{"formula": "W77Ni23 metallic glass (at.%)", "xc": "ML-DFT-r2SCAN", "remark": "a learned potential made the glass; the modulus is about 15% above a fully relaxed glass's", "Young's modulus [GPa]": 210}
{"formula": "MgMnGeO4", "sg": "P4122, tetragonal", "xc": "ML-r²SCAN+U", "formation energy [eV per atom]": -2.3}